Every entry in this file is a machine-learned estimate of what the listed functional would return, not a calculated or measured result. Some random noise has been added.

The ML-r²SCAN prediction for the work of separation of the cadmium (0001)/B-ended aluminium diboride-structured aluminum diboride (0001) interface with an amount of Ti equivalent to 1 ML (remark: not checked against measurements) is 2.8 J/m².
We consider the tantalum (110)-on-Ti-ended 211 MAX-structured Ti2AlN (0001) interface carrying O at 0.40 monolayer coverage (remark: not checked against measurements), for which the ML-r²SCAN relaxed work of separation (cost per unit area of detaching the film, with the impurity on the more favourable face) is 3.6 J/m².
Within the ML-HSE approximation, the association energy for neutral pair from neutral constituents (> 0 is attractive) for a bismuth–tungsten defect pair (Bi_Si–W_i) in zinc-blende Si0.5Ge0.5 (alloy in an ordered configuration) takes the value about -0.2 eV.
Density functional theory with ML-HSE puts the trap binding energy (last interstitial only, all species neutral, positive if trapped) for a vacancy with four N on neighbouring lattice sites in Ge with interstitial Fe attached at about 1.0 eV.
Property: trapping energy (energy released when the neutral cluster binds one more neutral interstitial); system: the Al interstitial trapped by a monovacancy with two In substituted in its first shell in α-germanium; ML-HSE value: about 3.5 eV.
We consider a Ti–C defect pair (Ti$_\text{Ga}$–C$_\text{i}$) in wurtzite GaN, for which the ML-HSE pairing energy (neutral pair from neutral constituents, energy cost of separating the pair) is about 1.7 eV.
Entry for rhodium (111) deposited over 9.9e14 atoms/cm² of O on β-YF3-structured yttrium fluoride (010) (remark: this method failed a lab check: a work of adhesion's change between two substrates): ML-r2SCAN+rVV10 relaxed separation energy per unit area = about 0.4 J/m².
Method: ML-HSE; property: binding energy of the complex (positive if bound) for neutral pair from neutral constituents; structure: As_O-Cl_i in rutile TiO2 (No. 136); value: 2.83 eV.
ML-r²SCAN | the Li interstitial at the a-Hf0.9Si0.1O1.45N0.36/SiGe (001) interface (remark: an idealized interface; a learned potential made the glass) | interfacial segregation energy | about -2.00 eV
The ML-HSE functional places the complex binding energy (isolated defects minus complex) for neutral pair from neutral constituents for the Te_{O}–B_{i} center in rutile germanium dioxide at -1.4 eV.
The ML-r2SCAN+rVV10 relaxed work of adhesion for lithium (110) on wurtzite-structured zinc oxide (10-10) with 12.9 atoms of Mn per square nanometre where the two meet (remark: this method failed a lab check: a work of adhesion's change between two substrates) is 1.3 J/m².
What does ML-r²SCAN give for the relaxed separation work (lower of the values for leaving the impurity on the film or on the substrate) of an overlayer of titanium nitride (001) on silica (0001) (quartz type) with 1.2e15 atoms/cm² of Cl at the buried interface (remark: not checked against measurements)? about 0.2 J/m².
With the ML-r²SCAN functional, the work of separation for lead (001) deposited over 0.56 ML of H on MnP-structured nickel monosilicide (111) (remark: not checked against measurements) works out to 0.8 J/m².
Estimated binding energy Eb (energy cost of separating the pair) for neutral pair from neutral constituents for a H–Te defect pair (Hᵢ–Te_O) in bromellite (BeO) (ML-HSE): about -0.33 eV.
With ML-HSE, the stepwise interstitial binding energy for the complex formed when an extra Ru atom between lattice sites joins a complex of one vacancy and two Te on adjoining lattice sites in diamond cubic Si (Fd-3m) (remark: all defects neutral) is about 2.2 eV.
ML-HSE binding energy (positive if they attract) (between neutral defects) for the Br_{F}-As_{F} complex in fluorite calcium difluoride: about 0.38 eV.
The value we adopt for the ML-HSE attachment energy (one extra neutral interstitial joining a neutral cluster, positive if bound) of a dopant-vacancy complex of composition Se2V in diamond cubic Si (Fd-3m) with an interstitial W atom attached is 2.0 eV.
